At the ML-r2SCAN on a learned potential's paths level, copper diffusion via vacancies in Cu2SnO4 (space group P4_122, no. 91) (ion charge: 2, path: the easiest) shows a diffusion energy barrier of 0.91 eV.
According to ML-r2SCAN on a learned potential's paths, diffusion of interstitial titanium in Zr4Ti3 (space group P-6, no. 174) (path: the easiest) has a diffusion energy barrier of 0.39 eV.
At the ML-HSE06 on a learned potential's paths level, Te migration by the vacancy mechanism in Al4CuAgTeS6 (space group P1) (charge: 1, path: the easiest) shows a diffusion energy barrier of 1.46 eV.
According to ML-r2SCAN+U on a learned potential's paths, Bi migration by the vacancy mechanism in Bi3Mo4WO16 (space group P63cm) (charge: 3, path: the easiest) has a diffusion energy barrier of 2.22 eV.
At the ML-r2SCAN+rVV10 on a learned potential's paths level, lutetium diffusion via vacancies in Lu6CuSb2 (space group P-62m, no. 189) (path: the easiest) shows a diffusion energy barrier of 1.04 eV.
According to ML-r2SCAN on a learned potential's paths, Sc migration by the vacancy mechanism in Sc2Ti2O7 (space group C2/m) (charge: 3, path: the easiest) has a diffusion energy barrier of 1.73 eV.
According to ML-r2SCAN on a learned potential's paths, diffusion of interstitial phosphorus in sodium beryllium phosphate (space group I-4, no. 82) (ion charge: 2, path: the easiest) has a diffusion energy barrier of 1.03 eV.
According to ML-r2SCAN on a learned potential's paths, oxygen diffusion via vacancies in C20H12ClO2PS (space group P-1, no. 2) (ion charge: -2, path: the easiest) has a diffusion energy barrier of 1.29 eV.
According to ML-r2SCAN on a learned potential's paths, nitrogen diffusion via vacancies in Mo3Si4N9 (space group P-6m2, no. 187) (path: the easiest) has a diffusion energy barrier of 2.41 eV.
According to ML-r2SCAN on a learned potential's paths, nitrogen diffusion via vacancies in Ta2NbN4 (space group I4/mmm, no. 139) (path: the easiest) has a diffusion energy barrier of 2.26 eV.
At the ML-HSE06 on a learned potential's paths level, antimony diffusion via vacancies in NaLaBiSb3O11 (space group P23, no. 195) (ion charge: 2, path: the easiest) shows a diffusion energy barrier of 2.48 eV.
According to ML-HSE06 on a learned potential's paths, barium diffusion via vacancies in Ba2Hf7O16 (space group R-3, no. 148) (ion charge: 2, path: the easiest) has a diffusion energy barrier of 1.17 eV.
At the ML-r2SCAN on a learned potential's paths level, zinc diffusion via vacancies in zinc germanium phosphide (space group I-42d, no. 122) (ion charge: 2, path: the easiest) shows a diffusion energy barrier of 1.55 eV.
At the ML-HSE06 on a learned potential's paths level, diffusion of interstitial calcium in Ca(OH)I (space group Pnnm, no. 58) (ion charge: 2, path: the easiest) shows a diffusion energy barrier of 0.78 eV.
At the ML-r2SCAN+rVV10 on a learned potential's paths level, selenium diffusion via vacancies in selenium (space group P3_121, no. 152) (path: the easiest) shows a diffusion energy barrier of 0.56 eV.
According to ML-r2SCAN on a learned potential's paths, strontium diffusion via vacancies in SrIrAu4 (space group C2/c, no. 15) (ion charge: 2, path: the easiest) has a diffusion energy barrier of 1.78 eV.
According to ML-r2SCAN on a learned potential's paths, W migration by the vacancy mechanism in Al3Ga3W10 (space group P-3m1) (path: the easiest) has a diffusion energy barrier of 2.67 eV.
According to ML-r2SCAN on a learned potential's paths, Cl migration by the vacancy mechanism in GdCl3 (space group Pnma) (charge: -1, path: the easiest) has a diffusion energy barrier of 0.48 eV.
At the ML-r2SCAN on a learned potential's paths level, W migration by the vacancy mechanism in W3Os (space group Fm-3m) (path: the easiest) shows a diffusion energy barrier of 2.13 eV.
At the ML-r2SCAN on a learned potential's paths level, diffusion of interstitial palladium in BaZn2Pd4 (space group Immm, no. 71) (path: the easiest) shows a diffusion energy barrier of 0.52 eV.
At the ML-r2SCAN on a learned potential's paths level, silicon diffusion via vacancies in Zr8GeSi7 (space group P-1, no. 2) (path: the easiest) shows a diffusion energy barrier of 1.14 eV.
At the ML-r2SCAN+rVV10 on a learned potential's paths level, diffusion of interstitial selenium in Gd2TeSe2 (space group Immm, no. 71) (path: the easiest) shows a diffusion energy barrier of 0.55 eV.
According to ML-HSE06 on a learned potential's paths, chromium diffusion via vacancies in AgCrGeS3 (space group Cmcm, no. 63) (ion charge: 1, path: the easiest) has a diffusion energy barrier of 1.70 eV.
At the ML-r2SCAN on a learned potential's paths level, yttrium diffusion via vacancies in wakefieldite (yttrium orthovanadate) (ion charge: 3, path: the easiest) shows a diffusion energy barrier of 2.43 eV.
At the ML-r2SCAN on a learned potential's paths level, diffusion of interstitial sulfur in Rb4YNp3S8 (space group R-3m, no. 166) (path: the easiest) shows a diffusion energy barrier of 0.58 eV.
At the ML-r2SCAN+rVV10 on a learned potential's paths level, arsenic diffusion via vacancies in Sr3Ga2As4 (space group P-31c, no. 163) (ion charge: -3, path: the easiest) shows a diffusion energy barrier of 0.94 eV.
According to ML-HSE06 on a learned potential's paths, Mn migration by the vacancy mechanism in Rb3MnS3 (space group P21/c) (charge: 2, path: the easiest) has a diffusion energy barrier of 1.17 eV.
According to ML-r2SCAN on a learned potential's paths, iridium diffusion via vacancies in Ir2AlSi (space group P4/mmm, no. 123) (path: the easiest) has a diffusion energy barrier of 2.44 eV.
At the ML-r2SCAN+rVV10 on a learned potential's paths level, tellurium diffusion via vacancies in barium telluride (space group Fm-3m, no. 225) (ion charge: -2, path: the easiest) shows a diffusion energy barrier of 1.76 eV.
According to ML-HSE06 on a learned potential's paths, diffusion of interstitial copper in copper aluminum diselenide (space group I-42d, no. 122) (ion charge: 1, path: the easiest) has a diffusion energy barrier of 0.09 eV.
According to ML-r2SCAN+rVV10 on a learned potential's paths, Sb migration by the interstitial mechanism in Ba2Sb3 (space group Immm) (path: the easiest) has a diffusion energy barrier of 0.21 eV.
At the ML-r2SCAN+rVV10 on a learned potential's paths level, diffusion of interstitial barium in Ba12RhPd5 (space group C2/m, no. 12) (path: the easiest) shows a diffusion energy barrier of 0.48 eV.